Calculated results with some random noise added

approximate hybrid DFT (HSE06) predicts that the W–vacancy pair moving on the Ti sublattice in anatase titanium dioxide (q=-2) has a migration barrier along [1 0 0] of 2.66 eV.
approximate hybrid DFT (HSE06) gives As on Ga's site next to As on Ga's site in zinc-blende GaAs (F-43m) (remark: the host may rearrange around As_Ga–As_Ga(0)) a pairing energy (energy cost of separating the pair) for neutral pair from neutral constituents of 0.46 eV.